To the reader: each result here is what a machine-learned model estimates the named functional would give, not a calculation or measurement. Some random noise has been added.

The value we adopt for the surrogate r2SCAN+rVV10 relaxed work of adhesion of Sc-terminated ScB₂ (0001) (aluminium diboride type) coated with Bi (0001), with 1.57 ML of H at the boundary (remark: this method has passed no lab check, and failed one on pairs that react) is 0.8 J m-2.
Q: What is the surrogate r2SCAN relaxed separation energy per unit area for Cu (001) deposited over a sheet density of 6.0e14 C atoms per cm² on V-terminated V₂AlC (0001) (211 MAX type) (remark: not checked against measurements)? A: 3.66 J m-2.
The surrogate r2SCAN prediction for the relaxed interfacial work of separation of a film of Zn (0001) on HfSi (111) (FeB type) with C impurities at 1.3e15 cm⁻² at the interface (remark: not checked against measurements) is about 0.96 J m-2.
Applied to TaN (001) (rock salt structure) coated with Al₃Sc (111), with 7.6e14 atoms/cm² of S at the boundary (remark: not checked against measurements), surrogate r2SCAN gives the work of separation as 0.9 J m-2.
In surrogate r2SCAN, the interfacial work of separation (both surfaces relaxed, impurity retained by the one that binds it more strongly) associated with an interface holding N at a coverage of 0.60 ML between Rh (111) and Ni₂B (101) (CuAl2 type) (remark: not checked against measurements) is about 2.4 J m-2.
For Co (0001) bonded to TiO₂ (100) (rutile structure) with 3.7 atoms of Si per square nanometre in between (remark: this method failed a lab check: a work of adhesion's change between two substrates), the surrogate r2SCAN+rVV10 relaxed work of separation (cost per unit area of detaching the film, with the impurity on the more favourable face) is 0.84 J m-2.
The relaxed work of adhesion obtained with surrogate r2SCAN+rVV10 for the TiAl (101)/La₂SiO₅ (-101) (X1 oxyorthosilicate type) stack with 9.7e14 H atoms per square centimetre between the layers (remark: this method failed a lab check: a work of adhesion's change between two substrates) is 0.8 J m-2.
We consider SrVO₃ (110) (cubic perovskite type) coated with Al (001), with 0.44 ML of Si at the boundary (remark: this method has passed no lab check, and failed one on pairs that react), for which the surrogate r2SCAN+rVV10 work of separation (relaxed separated slabs minus the joined interface, per unit area, with the impurity on its preferred side) is 1.3 J m-2.
When a film of Co (0001) on Y₂SiO₅ (001) (X2 oxyorthosilicate type) with Mg at an areal density of 13.5 nm^-2 at the interface (remark: this method failed a lab check: a work of adhesion's change between two substrates) is treated with surrogate r2SCAN+rVV10, the work of separation is 0.9 J m-2.
The surrogate r2SCAN result for the work of separation (relaxed separated slabs minus the joined interface, per unit area, with the impurity on its preferred side) of Ir (111) deposited over Cl impurities at 2.3e14 cm⁻² on Ru-terminated RuSi (111) (caesium chloride type) (remark: not checked against measurements) is 1.59 J m-2.
As for a film of Au (001) on VB (111) (CrB type) with B at a coverage of 0.33 ML at the interface (remark: not checked against measurements), the relaxed separation energy per unit area with surrogate r2SCAN comes out at about 2.5 J m-2.
With surrogate r2SCAN+rVV10, the work of separation (relaxed separated slabs minus the joined interface, per unit area, with the impurity on its preferred side) for LaPO₄ (010) (monazite type) covered first with Cl impurities at 4.6e14 cm⁻² and then with W (110) (remark: this method failed a lab check: a work of adhesion's change between two substrates) is 0.45 J m-2.
What does surrogate r2SCAN give for the relaxed film-substrate work of separation of CaF₂ (111) (fluorite type) covered first with Mg at an areal density of 13.1 nm^-2 and then with Cu (001) (remark: not checked against measurements)? 0.4 J m-2.
